Calculated results with some random noise added

diamond cubic Si (Fd-3m), vacancy of Si next to interstitial H
functional: approximate HSE06 hybrid DFT
(0/1-) level's depth below the conduction band minimum: 0.14 eV

monoclinic zirconia (P21/c, #14), Nb–Sc complex (NbZr–ScZr)
functional: approximate HSE06 hybrid DFT
(1-/2-) level's depth below the conduction band minimum: 0.03 eV

sinoite (disilicon dinitride oxide), B–vacancy complex (BSi–VN)
functional: approximate HSE06 hybrid DFT
remark: B_Si–v_N(+2) can rearrange into a lower defect; B_Si–v_N can rearrange into a lower defect
(2+/0) level's depth below the conduction band minimum: 6.15 eV

monoclinic hafnium oxide (P21/c, #14), interstitial N (N_i)
functional: approximate HSE06 hybrid DFT
remark: N_i can rearrange into a lower defect
(0/1-) level's depth below the conduction band minimum: 3.42 eV

ordered Hf0.5Zr0.5O2 (Pc, #7), C–Mg complex (CO–MgHf), an ordered alloy
functional: approximate HSE06 hybrid DFT
remark: the host may rearrange around C_O–Mg_Hf(+4); C_O–Mg_Hf(+4) may not be converged
(4+/2+) level's depth below the conduction band minimum: 3.2 eV